{"compound": "F-43m GaN(110)/Cc BiScO3(010) heterojunction", "method": "ML-r2SCAN+rVV10 with HSE06 band edges", "valence offset (film less substrate) [eV]": 0.67}
{"compound": "I41/amd YVO4(100)/Pn-3m Cu2O(111) heterojunction", "method": "ML-r2SCAN+rVV10 with HSE06 band edges", "valence offset (film less substrate) [eV]": -3.07}
{"compound": "Pm-3m RbHgF3(100)/Fm-3m GeTe(111) heterojunction", "method": "ML-r2SCAN+rVV10 with HSE06 band edges", "valence offset (film less substrate) [eV]": -2.16}
{"compound": "Pmn21 AgCu2PS4(110)/P3221 SiO2(01-11) heterojunction", "method": "ML-r2SCAN+rVV10 with HSE06 band edges", "valence offset (film less substrate) [eV]": 3.50}
{"compound": "F-43m BP(111)A/C2/c BiVO4(110) heterojunction", "method": "ML-r2SCAN+rVV10 with HSE06 band edges", "valence offset (film less substrate) [eV]": 2.00}
{"compound": "P3121 Te(10-10)/R-3c GaF3(0001) heterojunction, fit 3", "method": "ML-r2SCAN+rVV10 with HSE06 band edges", "valence offset (film less substrate) [eV]": 6.27}
{"compound": "Pmc21 AlInN2(010) [wurtzite (10-10)]/C2/m MnPS3(001) heterojunction", "method": "ML-r2SCAN+rVV10 with HSE06 band edges", "valence offset (film less substrate) [eV]": 0.97}
{"compound": "F-43m BP(110)/P-4m2 HgCdTe2(100) [zincblende (110)] heterojunction, fit 3", "method": "ML-r2SCAN+rVV10 with HSE06 band edges", "valence offset (film less substrate) [eV]": -0.08}
{"compound": "Fddd BaAu2P4(111)/I-42m Ag2BaGeS4(110) heterojunction", "method": "ML-r2SCAN+rVV10 with HSE06 band edges", "valence offset (film less substrate) [eV]": 0.24}
{"compound": "P21/c La2SiO5(10-1)/Ia-3 La2O3(110) heterojunction", "method": "ML-r2SCAN+rVV10 with HSE06 band edges", "valence offset (film less substrate) [eV]": -0.49}
{"compound": "R-3c GaF3(01-12)/I-42d CuAlSe2(101) heterojunction, fit 2", "method": "ML-r2SCAN+rVV10 with HSE06 band edges", "valence offset (film less substrate) [eV]": -5.99}
{"compound": "R-3 BaSnF6(01-12)/Fm-3m HfO2(110) heterojunction, fit 3", "method": "ML-r2SCAN+rVV10 with HSE06 band edges", "valence offset (film less substrate) [eV]": -3.78}
{"compound": "Pm-3m Sr3BiN(110)/Fm-3m PbS(110) heterojunction", "method": "ML-r2SCAN+rVV10 with HSE06 band edges", "valence offset (film less substrate) [eV]": 0.89}
{"compound": "P63/mmc InSe(0001)/Fm-3m ThO2(111) heterojunction", "method": "ML-r2SCAN+rVV10 with HSE06 band edges", "valence offset (film less substrate) [eV]": 1.03}
{"compound": "Fm-3m Cs2SnCl6(110)/P42/mnm MgF2(110) heterojunction", "method": "ML-r2SCAN+rVV10 with HSE06 band edges", "valence offset (film less substrate) [eV]": 2.88}
{"compound": "F-43m ZnS(110) on R-3m KPrO2(10-14)", "method": "ML-r2SCAN+rVV10 with HSE06 band edges", "remark": "4f levels left out", "valence offset (film less substrate) [eV]": 0.31}